Estimated by a model fitted to DFT

## Fm-3m CaS(100) on P213 FeSi(100)
surrogate r2SCAN+rVV10 results
interfacial work of separation: 1.02 J/m^2

## rhombohedral RbLaS2(10-14) covered by cubic PbTe(110)
surrogate r2SCAN+rVV10 results
interfacial work of separation: 0.46 J/m^2

## rhombohedral RbLuSe2(0001) covered by pyrochlore Bi2Ru2O7(111)
surrogate r2SCAN+rVV10 results
remark: this method failed a lab check: work of separation
interfacial work of separation: 0.46 J/m^2

## chalcopyrite CuAlTe2(110) covered by tetragonal RbN3(112)
surrogate r2SCAN+rVV10 results
interfacial work of separation: 0.39 J/m^2

## rhombohedral CdCN2(01-12) covered by PbFCl-type NdOCl(001)
surrogate r2SCAN+rVV10 results
interfacial work of separation: 0.32 J/m^2

## P-6m2 WC(10-11) on P63/mmc Ti2GaN(0001)
surrogate r2SCAN+rVV10 results
interfacial work of separation: 5.03 J/m^2

## tetragonal ThOTe(001) covered by tetragonal Cu2ZnSnSe4(001)
surrogate r2SCAN+rVV10 results
interfacial work of separation: 0.59 J/m^2

## orthorhombic BaPd(111) covered by orthorhombic Ag3Sn(001)
surrogate r2SCAN+rVV10 results
interfacial work of separation: 1.51 J/m^2

## Ibam SiS2(100) on P42/mnm NiF2(101)
surrogate r2SCAN+rVV10 results
interfacial work of separation: 0.26 J/m^2

## cubic VN(100) covered by NaTl-type LiGa(100)
surrogate r2SCAN+rVV10 results
interfacial work of separation: 1.33 J/m^2

## cubic DyH2(111) covered by cubic MgAu(110)
surrogate r2SCAN+rVV10 results
interfacial work of separation: 1.45 J/m^2

## Fd-3m Bi2Ru2O7(100) on Fm-3m LaN(100)
surrogate r2SCAN+rVV10 results
remark: this method failed a lab check: work of separation
interfacial work of separation: 1.92 J/m^2

## Im-3m Na(110) on P63/mcm Zr5Al3C(10-11)
surrogate r2SCAN+rVV10 results
interfacial work of separation: 1.15 J/m^2

## antiperovskite Na3OCl(100) covered by bcc Nb(110)
surrogate r2SCAN+rVV10 results
remark: this method failed a lab check: work of separation
interfacial work of separation: 1.57 J/m^2

## Al3Sc(111) deposited on Pd-terminated PdCoO2(0001)
surrogate r2SCAN+rVV10 results
remark: this method has passed no lab check, and failed one on pairs that react
interfacial work of separation: 5.17 J/m^2

## Fm-3m ZrB12(111) on P6/mmm YCu5(0001)
surrogate r2SCAN+rVV10 results
interfacial work of separation: 5.24 J/m^2